Surrogate-model predictions for possibly hypothetical materials.

| Crystal | Space group | Functional | m$_{h}$ [m0] |
|---|---|---|---|
| KInZrF6 | P-31c | ML-DFT (r2SCAN) | 1.78 |
| C10H22F4N2Pb | P21/c | ML-r2SCAN+rVV10 | 1.44 |
| (SF3)(BF4) | Pnma | ML-DFT (r2SCAN) | 18.9 |
| CsSc$_{3}$O$_{5}$ | Pmmm | ML-DFT (r2SCAN) | 2.96 |
| Ba$_{2}$Cu$_{5}$F$_{14}$ | C2/c | ML-DFT (r2SCAN) | 27.2 |
| Si$_{6}$Sb$_{4}$H$_{21}$Au$_{2}$ | P1 | ML-DFT (r2SCAN) | 1.47 |
| tristrontium dibismuthide | P$\bar{3}$m1 | ML-r2SCAN+rVV10 | 0.306 |
| Tl$_{2}$CoGeO$_{6}$ | R3 | ML-r2SCAN+U | 4.0 |